Estimates, from a fitted model

The ML-estimated average volume per atom of TaTlZnO4 (space group P4322) has a value of 15.16 Å³.
The ML-estimated average volume per atom of SrMoPdSe2O8 has a value of 15.49 Å³.
The ML-estimated average volume per atom of PbS4O9 (space group C2/c) has a value of 14.69 Å³.